Approximate values from a learned model for possibly hypothetical materials (not simulated directly)

Calculations on Rh₄MgSi₆ in I4̄2m with ML-DFT-r2SCAN yield a visible light transmission (VLT) through a 10 nm film of 30 %. With ML-DFT-r2SCAN, we obtain for AgHf₄ in I4/mmm a bulk resistivity × electron mean free path of 16 ×10⁻¹⁶ Ω m². With ML-DFT-r2SCAN, we obtain for SnBaN in P4/nmm an unscreened intraband plasma energy of 4.6 eV. With ML-DFT-r2SCAN, we obtain for Ca4NiSe in P21/m a saturation magnetic polarisation J_s of 0.01 T. With ML-DFT-r2SCAN, we obtain for Ti2ZrInB in P4/mmm an elastic modulus c12 of 53 GPa. Calculations on HfLaSbO₆ in Pna2₁ with ML-DFT-HSE06 yield a predicted smallest direct gap of 5.3 eV. With ML-DFT-r2SCAN, we obtain for Au₁₈Pd₂Cu₁₅La in P3̄1m a DOS at the Fermi level of 0.30 per eV per atom. With ML-DFT-r2SCAN, we obtain for Pd₉NbTi₂ in P4/mmm an ε_2^inter(0.5 eV) of 31. With ML-DFT-r2SCAN, we obtain for Mn₂Ta₄Si₅ in Ibam a spectral reflectance R(λ) at 550 nm of 50 %. Calculations on K2TeO3 in P21/c with ML-r2SCAN+rVV10 yield a valence-band density-of-states effective mass of 6 mₑ. Calculations on CrOF4 in I4 with ML-r2SCAN+rVV10 yield a predicted bandgap volume deformation potential α_V of 0.5 eV. With ML-DFT-HSE06, we obtain for AgGeBr3 in R3c a predicted band gap in the presence of spin-orbit coupling of 3.0 eV.